* CuRu7Pt14Rh2Au8 (P3m1), (11-20) surface: ML-r²SCAN+rVV10 surface energy 2.15 J/m2
* cubic BaMg23Sr6(111) surface (Fm-3m): ML-r²SCAN surface energy 0.65 J/m2